{"formula": "Li4O5U", "sg": "I4/m, No. 87", "case": "V_O^{×} defect, O-rich", "xc": "ML-r2SCAN+U", "E_form [eV]": 4.4}
{"formula": "amorphous As-Ge-Si-Te (31 at.% Ge, 15 at.% Si and 12 at.% Te, balance As)", "xc": "an ML model of a learned potential", "ρ [g/cm^3]": 4.7}
{"formula": "As2FeMg2Ru", "sg": "Ibam, No. 72", "case": "(010) surface", "xc": "ML-r²SCAN", "surface formation energy [J m⁻²]": 0.7}
{"formula": "Cr6Ge6Ta", "sg": "P6_3/mmc, No. 194", "case": "Cr/Ge site exchange, charge: 0", "xc": "ML-r²SCAN", "ΔE for site exchange of a nearby atom pair [eV]": 2.3}
{"formula": "Te4Zr3", "sg": "C2/m, No. 12", "xc": "ML-r2SCAN+rVV10", "rigidity modulus [GPa]": 38}
{"formula": "Ba4Ir3O12", "sg": "Pmn2_1, No. 31", "xc": "ML-HSE", "predicted band gap [eV]": 0.7}
{"formula": "GeMgN2", "sg": "Pna2_1, No. 33", "case": "Mn_Mg defect", "xc": "ML-DD-RSH-CAM", "remark": "further charges may be stable", "acceptor ionization energy (0/-) [eV]": 4.5}
{"formula": "amorphous As21Te8S71", "xc": "ML-r2SCAN+D3", "remark": "a learned potential made the glass", "formation energy [eV per atom]": 0.0}
{"formula": "Ca12MoW3N16", "sg": "P1", "xc": "ML-r²SCAN", "electronic part of the relative permittivity at the r²SCAN level": 5.0}
{"formula": "O5SiSnZn", "sg": "R-3, No. 148", "xc": "ML-r2SCAN+rVV10", "formation enthalpy [eV per atom]": -2.2}
{"formula": "LiNa3O5Te", "sg": "P-1, No. 2", "xc": "ML-r²SCAN", "hole effective mass [m_e]": 12}
{"formula": "Mo24RhW7", "sg": "Fm-3m, No. 225", "case": "(110) surface", "xc": "ML-GGA-PBEsol", "surface formation energy [J m⁻²]": 3.2}